Surrogate-model predictions

Task: estimate the ML-r2SCAN+rVV10 result for Pmmn RuB2(001) on Fm-3m Rb2O(110) (remark: this method failed a lab check: work of separation).
Answer: work of separation 1.7 J/m²

Task: estimate the ML-r2SCAN+rVV10 result for P6/mmm AlB2(0001) on Fm-3m Ir(110).
Answer: work of separation 5.9 J/m²

Q: What does ML-r2SCAN+rVV10 give for Pnma GeS(001) on P-3m1 Li2CeP2(0001)?
A: The work of separation is 0.3 J/m².

Task: estimate the ML-r2SCAN+rVV10 result for a TaON(100) (P2_1/c)/NiSi3P4(100) (I-42m) stack.
Answer: work of separation 1.2 J/m²

Q: What does ML-r2SCAN+rVV10 give for P42/mnm IrO2(100) on P4/mmm CuAu(110)?
A: The work of separation is 2.1 J/m².

Task: estimate the ML-r2SCAN+rVV10 result for a Te(10-10) (P3_121)/CdSnAs2(110) (I-42d) stack.
Answer: work of separation 0.6 J/m²

Task: estimate the ML-r2SCAN+rVV10 result for P-421m BaTe3(101) on P4mm BaTiO3(210).
Answer: work of separation 1 J/m²

Task: estimate the ML-r2SCAN+rVV10 result for a CaSO4(100) (Cmcm)/Ga2Se3(010) (Cc) stack.
Answer: work of separation 0.3 J/m²

Q: What does ML-r2SCAN+rVV10 give for a ZnSnAs2(110) (I-42d)/BaZnF4(010) (Cmc2_1) stack?
A: The work of separation is 0.6 J/m².

Task: estimate the ML-r2SCAN+rVV10 result for an YPtSb(100) (F-43m)/CdZnTe2(100) (P-4m2) [zincblende (110)] stack.
Answer: work of separation 0.8 J/m²

Task: estimate the ML-r2SCAN+rVV10 result for a LaTe(100) (Fm-3m)/FeSi(110) (P2_13) stack (remark: this method failed a lab check: work of separation).
Answer: work of separation 2 J/m²

Q: What does ML-r2SCAN+rVV10 give for a Si(110) (Fd-3m)/BaSrTi2O6(100) (I4mm) [perovskite (110)] stack?
A: The work of separation is 1.8 J/m².

Q: What does ML-r2SCAN+rVV10 give for I4/mmm MoSi2(110) on P63/mmc Cr2AlC(0001)?
A: The work of separation is 5.1 J/m².

Task: estimate the ML-r2SCAN+rVV10 result for a BaCu2Se2(101) (Pnma)/CdS(0001)A (P6_3mc) stack.
Answer: work of separation 1.3 J/m²

Q: What does ML-r2SCAN+rVV10 give for Hf(0001) deposited on ZrSi(111) (remark: this method has passed no lab check, and failed one on pairs that react)?
A: The work of separation is 3.5 J/m².

Task: estimate the ML-r2SCAN+rVV10 result for a RbAlF4(001) (P4/mbm)/BaO2(001) (I4/mmm) stack.
Answer: work of separation 0.1 J/m²